# Predictions of a model fitted to DFT for real and hypothetical materials (not first-principles results)

Calculations on M-NdTaO4 (at a temperature of 300 K) with ML-r2SCAN yield an isotopically pure lattice thermal conductivity of 4.5 W/(m K).
Calculations on GaAlTe3 [Cmc21] (at a temperature of 300 K) with ML-r²SCAN+rVV10 yield an isotopically pure lattice thermal conductivity of 4.0 W/(m K).